Estimated by a model fitted to DFT

monoclinic HfO2, complex of calcium substituting for hafnium and a N_i interstitial by estimated HSE06 (remark: shallow levels aren't counted) → transition level above valence band (+3/+1) 0.55 eV
3C-SiC in F-43m, Br replacing a Si atom next to substitutional P on the Si sublattice by ML-predicted HSE06 → binding energy for all-neutral constituents 0.53 eV